Machine-learning estimates, not calculations

Compound, Case, Method, Result
diamond cubic silicon, complex formed by an interstitial vanadium atom and a substitutional Ag dopant, ML-DFT-HSE06, "pairing energy (Ag(Si)⁰ + vanadiumᵢ⁺² → (Ag(Si)-vanadiumᵢ)⁺², isolated defects minus complex) 1.06 eV"
zinc-blende GaP, C substituting for P and an empty P lattice site side by side, estimated HSE06, binding energy (positive if they attract) (C_P(-1) + v_P(+3) → C_P–v_P(+2)) 1.11 eV
wurtzite ZnO, F_O-Te_O complex, ML-estimated HSE06, energy gain upon F_O(+1) + Te_O(+1) → F_O–Te_O(+2) -0.13 eV
wurtzite GaN, tellurium at a nitrogen site next to a chlorine interstitial, ML-predicted HSE06, energy gain upon Te_N(+1) + Cl_i(-1) → Te_N–Cl_i(0) 0.74 eV
anatase TiO2, substitutional As on the Ti site complexed with a vanadium interstitial defect, ML-HSE06, "E_bind (> 0 is attractive) for n-type limit, E_F = E_c 0.64 eV"
wurtzite AlN, Nb at a site normally held by Al directly beside B substituting for Al, ML-HSE06, binding energy (positive if they attract) (B_Al(0) + Nb_Al(-1) → B_Al–Nb_Al(-1)) 0.56 eV
m-HfO2, C at a site normally held by Hf with the Fe interstitial as its nearest neighbour, ML-HSE06, Fermi-level-dependent binding energy at the conduction band's bottom 1.99 eV
rutile GeO2, one Li atom in an interstitial position and N occupying one O site side by side, ML-HSE06, energy gain upon N_O(0) + Li_i(+1) → N_O–Li_i(+1) 0.01 eV